Compound, Space group, Case, Method, Remark, Result
cubic YPt2(110)/hexagonal silver cobalt oxide (0001) contact, -, -, ML-r2SCAN+rVV10 with HSE06 band edges, this method failed a lab check, electron barrier 0.99 eV
amorphous SiO2/HfO2 gate stack with 50% Ca–50% In oxide dipole layer, -, -, ML-DFT (r2SCAN), a learned potential made the glass; this method failed a lab check; the HfO2 is largely crystalline, threshold shift -0.582 V
La2Hg2O5(011) surface, #15, from the bulk band edges, ML-r2SCAN+U, -, ionization potential 5.61 eV
non-crystalline TaTeSe (atomic ratio Ta:Te:Se = 22:30:48), -, -, ML-r2SCAN+rVV10, a learned potential made the glass, density 6.25 g/cm³
HoTaO4, #52, T/K = 300, ML-DFT (r2SCAN), -, isotopically pure lattice thermal conductivity 5.3 W/(m K)
non-crystalline Al24.3Nb6.5Si5.4O63.7, -, -, ML-r2SCAN+rVV10, a learned potential made the glass, formation energy -3.09 eV/atom
ML lead iodide contacted by niobium nitride (100), -, -, ML-r2SCAN+rVV10, -, unrelaxed work of separation 1.02 J/m²
monoclinic vanadium pentoxide (001)/trigonal calcium magnesium nitride (0001) stack, -, -, ML-r2SCAN+rVV10 with HSE06 band edges, -, valence offset (film less substrate) -1.93 eV